Machine-learning estimates, not calculations

{"formula": "monoclinic HfO2", "sg": "P21/c", "case": "nearest-neighbour pair of the W_Hf substitutional defect and one Ta atom in place of a host Hf atom", "xc": "ML-predicted HSE06", "complex binding energy for total charge +3 [eV]": -0.27}
{"formula": "SiC", "sg": "P63mc", "case": "Nb_i [-1], 4H", "xc": "estimated r2SCAN", "diffusion barrier [eV]": 2.44}